Estimates from a network trained on simulations for materials that may not exist (not simulated directly)

With ML-r2SCAN+rVV10, we obtain for the (110) surface of Ag2CuPS4 in Pmn21 (from the bulk band edges) a VBM depth below vacuum of 5.2 eV.
Calculations on the (010) surface of BaGeSe3 in P-1 (from the bulk band edges) with ML-r2SCAN yield a VBM depth below vacuum of 5.2 eV.
Calculations on the (100) facet of C in Fd-3m (from the bulk band edges) with ML-r2SCAN yield a VBM depth below vacuum of 6.1 eV.
With ML-r2SCAN+U, we obtain for the (100) facet of Ba2Fe3Cu2O10 in P21/c (from the bulk band edges) a VBM depth below vacuum of 4.8 eV.
With ML-HSE06, we obtain for the (001) surface of LaPS in Pnma (from the bulk band edges) a VBM depth below vacuum of 5.4 eV.
Calculations on the (001) facet of Rb10Al2Tl3Bi5 in P21/m (from the bulk band edges) with ML-r2SCAN+rVV10 yield a VBM depth below vacuum of 2.2 eV.
Calculations on the (20-1) facet of Ca2Cu(VO4)2 in C2/m (from the bulk band edges) with ML-r2SCAN yield a VBM depth below vacuum of 5.6 eV.
Calculations on the (112) facet of Cu2MgGeSe4 in P-42m (from the bulk band edges) with ML-r2SCAN yield a VBM depth below vacuum of 5.3 eV.
Calculations on the (001) facet of thenardite-type Cd2SiO4 (from the bulk band edges) with ML-HSE06 yield a VBM depth below vacuum of 7.9 eV.
Calculations on the (103) facet of KY2MnO5 in Immm (from the bulk band edges) with ML-HSE06 yield a VBM depth below vacuum of 4.9 eV.
Calculations on the (110) facet of SrBa2HgF8 in Cmmm (from the bulk band edges) with ML-HSE06 yield a VBM depth below vacuum of 7.5 eV.
Calculations on the (100) facet of BaGaAlTe4 in P4/nbm (from the bulk band edges) with ML-r2SCAN+rVV10 yield a VBM depth below vacuum of 5.6 eV.